These calculated values have been blurred a little, so none is exact

monoclinic HfO2 [P21/c], Ca on Hf's site next to Sr on Hf's site
functional: approximate HSE06
remark: the host may rearrange around Ca_Hf–Sr_Hf(-1); the host may rearrange around Ca_Hf(0)
binding energy E$_b$ (isolated defects minus complex) for Ca$_{\mathrm{Hf}}^{0}$ + Sr$_{\mathrm{Hf}}^{-}$ ⇌ (Ca$_{\mathrm{Hf}}$-Sr$_{\mathrm{Hf}}$)$^{-}$: 1.15 eV